A fitted model's guesses for possibly hypothetical materials (not first-principles results):

## tetragonal Ni2AlS4 in I4/mmm, neutral missing Ni atom, Ni-rich
ML-r²SCAN results
change of net moment: -0.51 μB

## triclinic CsAlAs2O7 in P-1
ML-r²SCAN results
refractive index: 1.69

## Ni3Au4Zn in I4/mmm
ML-r²SCAN results
Poisson ratio: 0.387

## MgB2(10-11)/Mg2SiO4(100)
ML-r²SCAN+rVV10 results
interface dipole: 1.83 eV

## tetragonal Al4GeTe4 in I-4
ML-r²SCAN results
r2SCAN gap without the coupling: 1.70 eV

## Sr2TeRhMg4 in Amm2
ML-r²SCAN results
volume: 27.1 Å³/atom

## orthorhombic Na2PbBr4 in Cmmm
ML-r²SCAN+rVV10 shifted to the HSE06 gap results
direct absorption at 589 nm: 0.0 per μm

## monoclinic C6H16I2N2Fe in C2/c
ML-r²SCAN+rVV10 shifted to the HSE06 gap results
estimated onset above band gap: 0.252 eV

## NiGeO3 in C2/c
ML-r²SCAN+U results
estimated least direct gap slope with log volume: -0.54 eV

## cubic Cs2RbGdF6 in Fm-3m
ML-r²SCAN results
volume: 23.8 Å³/atom

## AcPoO3 in Pnma
ML-r²SCAN shifted to the HSE06 gap results
refractive index at 589 nm: 2.68

## cubic AuAg2Te4 in P4_332
ML-r²SCAN+rVV10 results
hydrostatic bulk modulus: 52 GPa